Surrogate-model predictions for possibly hypothetical materials:

ML-r²SCAN+rVV10 with HSE06 band edges run on P63/mmc CuAlO2(10-10) on Pmn21 Cu2CdSiS4(010) finished: hole barrier from CuAlO₂ into Cu₂CdSiS₄ = -0.5 eV